Source of all values: a machine-learned model estimating the named method's output, not calculations or measurements. Some random noise has been added.

Within ML-r2SCAN meta-GGA, the dopant segregation energy (positive if the dopant prefers the semiconductor interior to every interface site) for the Os/Ge(100) interface with Au at an interstitial site (remark: an idealized interface) comes to -2.5 eV.
ML-r2SCAN meta-GGA predicts the segregation energy per atom (most stable interface position minus a position inside the semiconductor) for a single Be atom replacing Si at the junction of Ta (bcc) and SiGe(110) (remark: an idealized interface) to be -1.7 eV.
Note that the ML-r2SCAN meta-GGA interfacial segregation energy for NbIr (relaxed from COD 2310164) on Si(110) with interstitial Sc at the interface (remark: an idealized interface) is -3.1 eV.
Evaluating the interfacial segregation energy (energy at the preferred interface site, taking the semiconductor interior as zero) for the C_Ge substitutional defect at the interface of Ge(100) with an overlayer of Ni₂Ge (remark: an idealized interface) with ML-r2SCAN meta-GGA gives about -1.0 eV.
For interstitial Al at the buried interface of a-Y₀.₈Ta₀.₂O₁.₇-covered SiGe₃(001) (remark: an idealized interface; a learned potential made the glass), the ML-r2SCAN meta-GGA dopant segregation energy is -4.2 eV.
At the ML-r2SCAN meta-GGA level, the minimum segregation energy (interface minus semiconductor interior, at the most favourable site) for the C_Si substitutional defect at the interface that Si(111) forms with V₃Ge (remark: an idealized interface) is -1.8 eV.
For a system consisting of the Pd_i defect at the interface between IrGe and Ge(110) (remark: an idealized interface), the ML-r2SCAN meta-GGA bulk-to-interface transfer energy (dopant energy at the best interface site minus that in the semiconductor) is -1.5 eV.
Next is As on the Si sublattice at the buried interface of ScSi-covered SiGe(110) (remark: an idealized interface), where ML-r2SCAN meta-GGA puts the energy of segregation (dopant at the optimal interface site minus dopant in the semiconductor) at -1.4 eV.
For the Ni interstitial at the C₄₉-TiSi₂ (C49)/SiGe(100) interface (remark: an idealized interface), the ML-r2SCAN meta-GGA segregation energy (best interface site versus semiconductor bulk, negative values favour pile-up) is -1.9 eV.
The ML-r2SCAN meta-GGA value of the best-site segregation energy for a single Bi atom replacing Ge in the interfacial region of TaC/Ge(100) (remark: an idealized interface) is -0.75 eV.
ML-r2SCAN meta-GGA segregation energy (final minus initial energy as the dopant leaves the semiconductor interior for the best interface site) for the VGe₂ (CrSi2 type)/Si(100) heterointerface hosting a single Hf interstitial (remark: an idealized interface): about -2.6 eV.
This section concerns Ga on the Ge sublattice at the interface of Ge(111) with an overlayer of Zr₂Si (relaxed from COD 2310931) (remark: an idealized interface), whose interface segregation energy in ML-r2SCAN meta-GGA is -0.2 eV.
The ML-r2SCAN meta-GGA data give the segregation energy for Al substituting for Si at the VN/Si(110) interface (remark: an idealized interface) as about -2.4 eV.
Within ML-r2SCAN meta-GGA, the energy of segregation (dopant at the optimal interface site minus dopant in the semiconductor) for substitutional In on the Ge site at the interface between Cu (fcc) and Ge(100) (remark: an idealized interface) comes to -0.6 eV.
The value we adopt for the ML-r2SCAN meta-GGA dopant segregation energy (best interface site relative to the semiconductor interior, negative if the interface is preferred) of an interface between NiP₃ and Si(110) containing Be occupying one Si site (remark: an idealized interface) is -2.2 eV.
For an interstitial Nb atom at the plane of contact between VIr₃ and Si(111) (remark: an idealized interface), ML-r2SCAN meta-GGA gives the bulk-to-interface segregation energy as -2.8 eV.
